Nb3B4(001) contact on La2SiO5(100) by ML-r2SCAN+rVV10 with HSE06 band edges (remark: this method failed a lab check) => n-type barrier height 1.6 eV
TaNi2(001) contact on Bi2Te2S(0001) by ML-r2SCAN+rVV10 with HSE06 band edges (remark: this method failed a lab check) => n-type barrier height -0.7 eV
Pnma NiGe(001) on P3121 Te(10-10) by ML-r2SCAN+rVV10 with HSE06 band edges (remark: this method failed a lab check) => n-type barrier height 0.3 eV
MgPd(100) contact on FeAs2(101) by ML-r2SCAN+rVV10 with HSE06 band edges (remark: this method failed a lab check) => n-type barrier height 0.8 eV
TaNi3(010) contact on AlP(110) by ML-r2SCAN+rVV10 with HSE06 band edges (remark: this method failed a lab check) => n-type barrier height 0.8 eV
P63/mmc Hf2S(10-12) on Ibam SiSe2(100) by ML-r2SCAN+rVV10 with HSE06 band edges (remark: this method failed a lab check) => n-type barrier height 1.2 eV
SrPd2(111) contact on InSe(0001) (P6_3/mmc) by ML-r2SCAN+rVV10 with HSE06 band edges (remark: this method failed a lab check) => n-type barrier height 0.2 eV
ZrSi2(010) contact on orthorhombic BaTiO3(100) by ML-r2SCAN+rVV10 with HSE06 band edges (remark: this method failed a lab check) => n-type barrier height 0.3 eV
LaMg2(111) contact on Y6WO12(01-12) by ML-r2SCAN+rVV10 with HSE06 band edges (remark: this method failed a lab check) => n-type barrier height 0.2 eV
P4/mcc NbTe4(100) on I-42d AgInTe2(110), fit 2 by ML-r2SCAN+rVV10 with HSE06 band edges (remark: this method failed a lab check) => n-type barrier height 0.4 eV
NbRh3(100) contact on Cu2CdGeSe4(103) by ML-r2SCAN+rVV10 with HSE06 band edges (remark: this method failed a lab check) => n-type barrier height 0.2 eV
Fm-3m Th(100) on P63mc AlN(11-20) by ML-r2SCAN+rVV10 with HSE06 band edges (remark: this method failed a lab check) => n-type barrier height 2.5 eV
P41212 Ti5Si4(101) on F-43m InAs(110) by ML-r2SCAN+rVV10 with HSE06 band edges (remark: this method failed a lab check) => n-type barrier height -0.5 eV
V3Si(100) contact on AlN(10-10), fit 2 by ML-r2SCAN+rVV10 with HSE06 band edges (remark: this method failed a lab check) => n-type barrier height 2.4 eV
HfGe2(010) contact on WO3(001) by ML-r2SCAN+rVV10 with HSE06 band edges (remark: this method failed a lab check) => n-type barrier height -0.9 eV
In(001) contact on InP(110) by ML-r2SCAN+rVV10 with HSE06 band edges (remark: this method failed a lab check) => n-type barrier height 0.4 eV
Nb(110) contact on Na2S(111) by ML-r2SCAN+rVV10 with HSE06 band edges (remark: this method failed a lab check) => n-type barrier height 0.3 eV
P63/mmc MnBi(10-10) on F-43m ZrCoBi(110) by ML-r2SCAN+rVV10 with HSE06 band edges (remark: this method failed a lab check) => n-type barrier height 0.5 eV
TiSi2(021) (Cmcm) contact on ZnAl2S4(100) by ML-r2SCAN+rVV10 with HSE06 band edges (remark: this method failed a lab check) => n-type barrier height 1.0 eV
PdCu3(100) contact on ScNiSb(110) by ML-r2SCAN+rVV10 with HSE06 band edges (remark: this method failed a lab check) => n-type barrier height 0.3 eV
Zr3Ge(110) contact on CaCO3(10-14) by ML-r2SCAN+rVV10 with HSE06 band edges (remark: this method failed a lab check) => n-type barrier height 2.2 eV
Y3Ge5(010) contact on LaYO3(100), fit 2 by ML-r2SCAN+rVV10 with HSE06 band edges (remark: this method failed a lab check) => n-type barrier height 2.6 eV
TiN(100) contact on Ag2BaSnS4(001) by ML-r2SCAN+rVV10 with HSE06 band edges (remark: this method failed a lab check) => n-type barrier height 0.1 eV
IrSi(011) contact on MgBr2(0001), fit 2 by ML-r2SCAN+rVV10 with HSE06 band edges (remark: this method failed a lab check) => n-type barrier height 2.1 eV
Ac(111) contact on CdF2(110) by ML-r2SCAN+rVV10 with HSE06 band edges (remark: this method failed a lab check) => n-type barrier height 0.0 eV
hexagonal NbN(10-12) contact on Cu2ZnSnSe4(001), fit 4 by ML-r2SCAN+rVV10 with HSE06 band edges (remark: this method failed a lab check) => n-type barrier height 0.1 eV
TiAl(110) contact on AgCd2GaS4(100) by ML-r2SCAN+rVV10 with HSE06 band edges (remark: this method failed a lab check) => n-type barrier height 0.3 eV
I4/mmm TiGa3(001) on Pn-3m SiC2N4(100) by ML-r2SCAN+rVV10 with HSE06 band edges (remark: this method failed a lab check) => n-type barrier height 3.0 eV
V(111) contact on Mg2Sn(111) by ML-r2SCAN+rVV10 with HSE06 band edges (remark: this method failed a lab check) => n-type barrier height 0.0 eV
TaB2(10-11) contact on NdSe2(100) by ML-r2SCAN+rVV10 with HSE06 band edges (remark: this method failed a lab check; 4f levels left out) => n-type barrier height -0.3 eV
NbIr(101) contact on BaHI(001) by ML-r2SCAN+rVV10 with HSE06 band edges (remark: this method failed a lab check) => n-type barrier height 1.1 eV
Ru(10-10) contact on SnSb2Te4(0001) by ML-r2SCAN+rVV10 with HSE06 band edges (remark: this method failed a lab check) => n-type barrier height 0.0 eV